Estimated by a model fitted to DFT

crystal, space group, system, theory, migration barrier [eV]
rutile germanium dioxide, "P4_2/mnm, no. 136", "Mo hopping between interstitial positions, charge state +3", surrogate DFT (r2SCAN), 2.03
zinc-blende ZnSe, "F-43m, no. 216", "As–vacancy pair moving on the Se sublattice, charge state -1", ML-predicted DFT (r2SCAN), 2.32
zinc-blende boron arsenide, "F-43m, no. 216", "Br hopping between interstitial positions, charge state +1", ML-estimated DFT (r2SCAN), 1.77
WC-type tantalum nitride, "P-6m2, no. 187", Ag–vacancy pair moving on the N sublattice, ML-predicted DFT (r2SCAN), 4.91
monoclinic hafnium oxide, "P2_1/c, no. 14", "N hopping between interstitial positions, charge state -3", ML-DFT (r2SCAN), 2.32
GaAs, F-43m, "Sc migration by the interstitial mechanism, zinc-blende, charge +3", ML-predicted DFT (r2SCAN), 1.4
orthorhombic disilicon dinitride oxide, "Cmc2_1, no. 36", "Ga hopping between interstitial positions, charge state +3", surrogate DFT (r2SCAN), 0.71
3C-silicon carbide, "F-43m, no. 216", "Bi–vacancy pair moving on the C sublattice, charge state -2", ML-predicted DFT (r2SCAN), 4.67
bixbyite scandium oxide, "Ia-3, no. 206", "W hopping between interstitial positions, charge state +2", ML-predicted DFT (r2SCAN), 2.31
bixbyite yttrium oxide, "Ia-3, no. 206", "P hopping between interstitial positions, charge state +3", surrogate hybrid DFT (HSE06), 1.78
wurtzite beryllium oxide, "P6_3mc, no. 186", "Br hopping between interstitial positions, charge state +3", estimated DFT (r2SCAN), 2.65
rhombohedral lithium tantalate, "R3c, no. 161", "S hopping between interstitial positions, charge state -2", ML-predicted DFT (r2SCAN), 1.26